ML estimates (not simulated directly)

ML-r2SCAN run on a-Ge0.85Al0.15O1.925 (remark: a learned potential made the glass) finished: εs = 6.03
ML-r²SCAN with hybrid band edges run on a-Nd0.6Ti0.4O1.7 deposited on InGaAs2 (remark: a learned potential made the glass; this method failed a lab check; 4f levels left out) finished: CBM of Nd0.6Ti0.4O1.7 relative to InGaAs2 = 2.47 eV
ML-r2SCAN run on CaRhZn (Pnma, No. 62) finished: modulus of rigidity = 30.3 GPa
ML-r2SCAN run on Ca2LaN3 (P-1, No. 2), temperature: 300 K finished: isotopically pure κph = 3.15 W/m-K